Estimated by a model fitted to DFT

| Crystal | Method | Ideal work of separation [J/m²] |
|---|---|---|
| film of Ti3O(0001) [P-31c] on Mo2N(001) [I41/amd] | estimated r²SCAN+rVV10 | 4.71 |
| film of TaRu(101) [P4/mmm] on TaC(100) [Fm-3m] | estimated r²SCAN+rVV10 | 3.41 |
| film of AlGaN2(100) [Pmc21] [wurtzite (11-20)] on NaMgF3(010) [Pnma] | estimated r²SCAN+rVV10 | 2.03 |
| film of Ho(0001) [P63/mmc] on Ni2In3(01-11) [P-3m1] | estimated r²SCAN+rVV10 | 2.71 |